Estimated by a model fitted to DFT

Im-3m K(110) on Fm-3m Mg2Ge(110)
functional: ML-r2SCAN+rVV10
remark: this method failed a lab check: work of separation
work of separation: 0.7 J/m²

Fm-3m Al(111) on I-42d CuBS2(101)
functional: ML-r2SCAN+rVV10
remark: this method failed a lab check: work of separation
work of separation: 1.4 J/m²

Pm-3m KHgF3(100) on F-43m ScNiSb(100)
functional: ML-r2SCAN+rVV10
work of separation: 3 J/m²

rock-salt NbN(100) on an orthorhombic V₂B₃(010) substrate
functional: ML-r2SCAN+rVV10
work of separation: 5.9 J/m²

tetragonal BaHI(001) on a rhombohedral ScAlCO(011̄2) substrate
functional: ML-r2SCAN+rVV10
work of separation: 0.3 J/m²

P63/m Nb3Te4(10-10) on Pm-3n Nb3Sn(100)
functional: ML-r2SCAN+rVV10
work of separation: 2.1 J/m²

full-Heusler Co₂FeSi(110) on a tetragonal NaMgAs(101) substrate
functional: ML-r2SCAN+rVV10
remark: this method failed a lab check: work of separation
work of separation: 1.2 J/m²

FeB-type ZrGe(010) on a cubic YN(100) substrate
functional: ML-r2SCAN+rVV10
remark: this method failed a lab check: work of separation
work of separation: 1.7 J/m²

P4/mmm MnPt(001) on P63mc CdS(10-10)
functional: ML-r2SCAN+rVV10
remark: this method failed a lab check: work of separation
work of separation: 1.3 J/m²

hexagonal TiB₂(0001) on a cubic Ir(111) substrate
functional: ML-r2SCAN+rVV10
work of separation: 6.6 J/m²

trigonal Sc₂C(0001) on a chalcopyrite CuAlTe₂(103) substrate
functional: ML-r2SCAN+rVV10
remark: this method failed a lab check: work of separation
work of separation: 2 J/m²

cubic LiBr(100) on an orthorhombic Bi₂GeO₅(110) substrate
functional: ML-r2SCAN+rVV10
work of separation: 0.3 J/m²

body-centered cubic Ta(111) on an orthorhombic YCuS₂(001) substrate
functional: ML-r2SCAN+rVV10
remark: this method failed a lab check: work of separation
work of separation: 1.9 J/m²

orthorhombic Cr₃C₂(001) on a cubic ZrMo₂(111) substrate
functional: ML-r2SCAN+rVV10
work of separation: 5.5 J/m²

F-43m AlP(110) on Pm-3m Na3OCl(110)
functional: ML-r2SCAN+rVV10
work of separation: 0.9 J/m²

hexagonal CdSe(101̄0) on an orthorhombic Ag₂GeS₃(100) substrate
functional: ML-r2SCAN+rVV10
work of separation: 0.4 J/m²